Q: What does ML-r2SCAN give for Ag2InGaO4 in P-3m1?
A: The hole effective mass mh* in the (001) plane is 1.46 m_0.

Task: estimate the ML-r2SCAN result for Ba2NbPtO6 in R-3m, #166.
Answer: hole effective mass mh* in the (001) plane 3.06 m_0

Q: What does ML-r2SCAN+rVV10 give for Na2RaSnTe4 in I-42m, #121?
A: The hole effective mass mh* in the (001) plane is 0.67 m_0.

Task: estimate the ML-r2SCAN+U result for BeCa3Ce2O8 in P4mm.
Answer: hole effective mass mh* in the (001) plane 2.07 m_0

Task: estimate the ML-r2SCAN result for Nd2Mg3Si8O22 in P41212, #92.
Answer: hole effective mass mh* in the (001) plane 19.6 m_0

Q: What does ML-r2SCAN give for LiLa(SeO3)2 in I-42d?
A: The hole effective mass mh* in the (001) plane is 6.3 m_0.

Task: estimate the ML-r2SCAN result for CaB9N in R-3m, #166.
Answer: hole effective mass mh* in the (001) plane 0.70 m_0

Q: What does ML-r2SCAN give for yttrium hydride oxide in P-6m2, #187?
A: The hole effective mass mh* in the (001) plane is 0.52 m_0.

Q: What does ML-r2SCAN+rVV10 give for K3Sc3ZrS8 in R-3m, #166?
A: The hole effective mass mh* in the (001) plane is 0.45 m_0.

Task: estimate the ML-r2SCAN+U result for BaWF6 in R-3, #148.
Answer: hole effective mass mh* in the (001) plane 18.3 m_0

Q: What does ML-r2SCAN give for Cs3ScP2O8 in P-3m1, #164?
A: The hole effective mass mh* in the (001) plane is 5.5 m_0.

Task: estimate the ML-r2SCAN+rVV10 result for Ba2AsI in R-3m, #166.
Answer: hole effective mass mh* in the (001) plane 3.6 m_0

Q: What does ML-r2SCAN give for RbNaOsO4 in I-4, #82?
A: The hole effective mass mh* in the (001) plane is 21.3 m_0.

Task: estimate the ML-r2SCAN result for RbBrO3 in R3m.
Answer: hole effective mass mh* in the (001) plane 2.67 m_0

Task: estimate the ML-r2SCAN result for Ba3Y2O6 in I4/mmm, #139.
Answer: hole effective mass mh* in the (001) plane 1.24 m_0

Task: estimate the ML-r2SCAN+U result for MnGeTeO6 in P312.
Answer: hole effective mass mh* in the (001) plane 10.6 m_0

Task: estimate the ML-r2SCAN result for Sr4Ge3O10 in I4/mmm.
Answer: hole effective mass mh* in the (001) plane 2.06 m_0

Q: What does ML-r2SCAN+rVV10 give for Te2IrI2F7 in P3c1, #158?
A: The hole effective mass mh* in the (001) plane is 2.46 m_0.

Q: What does ML-r2SCAN give for CaAl2As2 in P63/mmc, #194?
A: The hole effective mass mh* in the (001) plane is 0.58 m_0.

Q: What does ML-r2SCAN+rVV10 give for KLi2ScCl6 in R3, #146?
A: The hole effective mass mh* in the (001) plane is 8.1 m_0.

Q: What does ML-r2SCAN+rVV10 give for Rb2PbSnBr6 in R-3, #148?
A: The hole effective mass mh* in the (001) plane is 0.233 m_0.

Task: estimate the ML-r2SCAN result for SrSn(AsO4)2 in P-3, #147.
Answer: hole effective mass mh* in the (001) plane 3.5 m_0

Q: What does ML-r2SCAN give for lithium hydrogen fluoride in I4/mcm, #140?
A: The hole effective mass mh* in the (001) plane is 4.4 m_0.

Task: estimate the ML-r2SCAN result for Na2Sc2Hf3O10 in I4/mmm, #139.
Answer: hole effective mass mh* in the (001) plane 1.74 m_0